SrMn5Ni2Pt2W2 [P63/mmc] was studied in ML-DFT-r2SCAN, where its interband part of Im ε(ω) at a photon energy of 2 eV equals 24.4.
Ba6WSb2 [Pmmm] was studied in ML-DFT-r2SCAN, where its interband part of Im ε(ω) at a photon energy of 2 eV equals 9.4.
Zr3Si2Ni6Ge [P-1, triclinic] was studied in ML-DFT-r2SCAN, where its interband part of Im ε(ω) at a photon energy of 2 eV equals 21.4.
CaY3Mg2 [P4/mmm, tetragonal] was studied in ML-DFT-r2SCAN, where its interband part of Im ε(ω) at a photon energy of 2 eV equals 13.4.
TbCe3Cu8B8 [P42, tetragonal] was studied in ML-DFT-r2SCAN, where its interband part of Im ε(ω) at a photon energy of 2 eV equals 16.6.
LaRh4B4 [P42/n] was studied in ML-DFT-r2SCAN, where its interband part of Im ε(ω) at a photon energy of 2 eV equals 20.1.
Within ML-DFT-r2SCAN, La2Ga8P [Amm2] is found to have an interband part of Im ε(ω) at a photon energy of 2 eV of 29.0.
Ba2SiNi8Sb4Te4As3 [C2, monoclinic] was studied in ML-DFT-r2SCAN, where its interband part of Im ε(ω) at a photon energy of 2 eV equals 17.2.
Within ML-DFT-r2SCAN, Ta3P6Pt2C2 [P3m1, trigonal] is found to have an interband part of Im ε(ω) at a photon energy of 2 eV of 17.2.
Within ML-DFT-r2SCAN, Y12ScAg5Pt5Rh [Cmmm, orthorhombic] is found to have an interband part of Im ε(ω) at a photon energy of 2 eV of 8.5.
HfMg2Sn2 [P4/nmm, tetragonal] was studied in ML-DFT-r2SCAN, where its interband part of Im ε(ω) at a photon energy of 2 eV equals 25.9.
Within ML-r²SCAN+rVV10, KPa2Se6 [Immm, orthorhombic] is found to have an interband part of Im ε(ω) at a photon energy of 2 eV of 3.62.